compound & space group & case & theory & result \\
\hline
Ta4SiC & P4/mcc & - & ML-r2SCAN & cohesive energy E$_{c}$ including the spin-orbit interaction 7.6 eV per atom \\
Y$_{4}$PdAu$_{3}$ & Pmm2 & - & ML-r2SCAN & resistivity–mean free path product along the best axis 13 ×10⁻¹⁶ Ω m² \\
Sr$_{8}$La$_{2}$Zn$_{5}$B$_{4}$Pd$_{17}$ & P6/mmm & - & ML-r2SCAN & imaginary dielectric function ε$_{2}$(633 nm) 13 \\
ZrRhAs & P-62m & neutral missing As atom, As-rich & ML-r2SCAN & unrelaxed formation energy E$_{f}$ 3.3 eV \\
Ag$_{5}$Zn$_{6}$Al & C2/m & - & ML-r2SCAN & interband imaginary permittivity ε″ at 0.5 eV 78 \\
Sr$_{3}$Zn$_{2}$Mg$_{2}$ & C2/m & - & ML-r2SCAN & smallest principal plasma frequency 3.0 eV \\
Ba$_{5}$In$_{2}$Sb & I4/mcm & - & ML-r2SCAN & product of electrical resistivity ρ and carrier mean free path λ 66 ×10⁻¹⁶ Ω m² \\
BaCa$_{3}$Ti$_{4}$O$_{12}$ & P4/mmm & - & ML-r2SCAN & energy separation to the next conduction band 0.0 eV \\
FrVO2(SO4) & P212121 & at 300 K & ML-r2SCAN & percentage share of four-phonon interactions in the scattering of heat-conducting phonons 19 \\
C$_{10}$H$_{9}$Cl$_{2}$Ge$_{3}$O$_{5}$ & P-1 & - & ML-r²SCAN+rVV10 & theoretical density 2.2 g cm⁻³ \\
YGaNbO$_{6}$ & C2 & - & ML-r²SCAN shifted to the HSE06 gap & photon energy hν at the 1 per micron onset of direct absorption 2.3 eV \\
LaPt2Ga2 & P21/c & - & ML-r2SCAN & product of electrical resistivity ρ and carrier mean free path λ 25 ×10⁻¹⁶ Ω m² \\